A fitted model's guesses for possibly hypothetical materials:

amorphous Si45B28Cu14La13 oxide by ML-r2SCAN with HSE06's shift (remark: a learned potential made the glass; this method failed a lab check) => estimated Tauc gap 5.2 eV
Zr₀.₅₈Te₀.₄₂Ox glass by ML-r2SCAN with HSE06's shift (remark: a learned potential made the glass; this method failed a lab check) => estimated Tauc gap 4.0 eV
amorphous Al67Zn33 oxide by ML-r2SCAN with HSE06's shift (remark: a learned potential made the glass; this method failed a lab check) => estimated Tauc gap 4.1 eV
amorphous Al80Sc16B4 oxynitride with 10% N by ML-r2SCAN with HSE06's shift (remark: a learned potential made the glass; this method failed a lab check) => estimated Tauc gap 5.3 eV
amorphous Y52Sr43Si5 oxide by ML-r2SCAN with HSE06's shift (remark: a learned potential made the glass; this method failed a lab check) => estimated Tauc gap 4.7 eV
amorphous B64Al25Si11 oxide by ML-r2SCAN with HSE06's shift (remark: a learned potential made the glass; this method failed a lab check) => estimated Tauc gap 7.3 eV
Se₀.₈₃As₀.₁₇ glass by ML-r2SCAN with HSE06's shift (remark: a learned potential made the glass; this method failed a lab check) => estimated Tauc gap 1.5 eV
Bi₀.₆₁P₀.₃₉O₁.₈₉ glass by ML-r2SCAN with HSE06's shift (remark: a learned potential made the glass; this method failed a lab check) => estimated Tauc gap 4.1 eV